Q: What does ML-HSE give for Cs(NH3)2Cl (C2/m)?
A: The predicted VBM–CBM gap is 5.90 eV.

Q: What does ML-r²SCAN give for Ni3ZnN (P63/mmc) (remark: without LO-TO splitting)?
A: The highest phonon wavenumber at q = 0 (without LO–TO splitting) is 657 cm-1.

Task: estimate the ML-r²SCAN+rVV10 result for SrAs2F8 (C2/m).
Answer: average electron effective mass 1.53 mₑ

Task: estimate the ML model of a calculation of effective masses (r²SCAN on HSE06+D3's structure, without spin-orbit coupling) result for germanium ditelluride (I-42d).
Answer: ⟨mh*⟩ 0.43 mₑ

Task: estimate the ML-r²SCAN result for Ta3AgB6Ir4Pt6 (Pmmm).
Answer: electron-phonon resistivity at 300 K 30.0 micro-ohm cm

Task: estimate the ML-r²SCAN result for CsCl-type YbIn.
Answer: predicted VBM–CBM gap 0.00 eV

Q: What does ML-r²SCAN give for RaRhAl4 (Cmcm)?
A: The shear modulus μ is 35.9 GPa.

Q: What does ML-HSE give for the (11-1) face of V2OF9 (Pc) (from the bulk band edges)?
A: The IP is 10.76 eV.

Q: What does ML-r²SCAN with HSE06 band edges give for a Cl-on-O substitution in YCuO2 (Pnnm) (remark: further charges may be stable)?
A: The trap level Et − Ev (0/1-) is 2.63 eV.

Q: What does ML-r²SCAN+rVV10 give for glassy HfTiZnSiOx (Hf:Ti:Zn:Si = 44:42:7:7) (remark: a learned potential made the glass)?
A: The mass density is 6.51 g cm⁻³.

Task: estimate the ML-r²SCAN+D3 result for glassy Ge–Si–As–Te–Se (12 at.% Ge, 21 at.% Si, 10 at.% As, 51 at.% Te and 6 at.% Se) (remark: a learned potential made the glass).
Answer: energy of formation 0.02 eV per atom

Q: What does ML-r²SCAN+rVV10 with HSE06 band edges give for strontium metaantimonate (10-11) [P-31m] deposited on tantalum(V) nitride (110) [Cmcm]?
A: The valence-band offset (SrSb2O6 minus Ta3N5) is -2.42 eV.

Q: What does an ML model of a dielectric-dependent hybrid + spin-orbit coupling give for the interface of calcium stannate with PbHf0.5Ti0.5O3 (substrate: SrTiO3(001)) (remark: this method failed a lab check)?
A: The conduction-band offset (PbHf0.5Ti0.5O3 minus CaSnO3) is -0.29 eV.

Q: What does ML-r²SCAN+rVV10 on a learned potential's paths give for vacancy-mediated Nb self-diffusion in CrNb4V2SiO20 (Pm) (ion charge: 1, path: the easiest)?
A: The migration barrier is 2.30 eV.

Q: What does ML-r²SCAN give for Th2MnCoC2H2 (P42/mnm)?
A: The shear modulus μ is 73 GPa.

Q: What does ML-r²SCAN+rVV10 with HSE06 band edges give for titanium(10-11)/bismuth selenide monolayer (remark: this method failed a lab check)?
A: The n-type Schottky barrier is -0.48 eV.